Estimated by a model fitted to DFT

According to surrogate hybrid DFT (HSE06), the Ti–W complex (Ti_Hf–W_Hf) in baddeleyite-type hafnium oxide (remark: shallow levels aren't counted) has a (2+/+) CTL above the VBM of 2.9 eV.